According to ML-r2SCAN+rVV10, the Bi(0001)/1L ZrSe2 junction has a W_ad (unrelaxed) of 0.33 J/m^2.

At the ML-r2SCAN+rVV10 with HSE06 band edges level, monolayer PdS2 on VSe2 (remark: this method failed a lab check) shows a Schottky barrier Φ_n of 1.17 eV.

According to ML-r2SCAN+U, Li2Ag2TeWO6 in P1 has a hole effective mass of 1.78 mₑ.

According to ML-DFT (r2SCAN), amorphous Ir61Nb20Y19 oxynitride with 12% N (remark: a learned potential made the glass) has a static k value of 19.4.

At the ML-r2SCAN+rVV10 level, amorphous (Ga2O3)0.65(P2O5)0.35 (remark: a learned potential made the glass) shows a formation energy E_f of -2.19 eV per atom.

According to ML-DFT (r2SCAN), GaO3Rh in Cc has a κ_L (avg., isotopically pure, 300 K, r2SCAN-BTE) of 22.3 W/(m K).

At the ML-r2SCAN+rVV10 with HSE06 band edges level, MoSe2(0001) (P6_3/mmc) on an AuBr(001) (P4_2/ncm) substrate, fit 2 shows an E_v(MoSe2) - E_v(AuBr) of 0.48 eV.

According to ML-r2SCAN+rVV10, Ba12In2Sn4Te17 in P2_1/c has a bulk modulus B_0 of 29.6 GPa.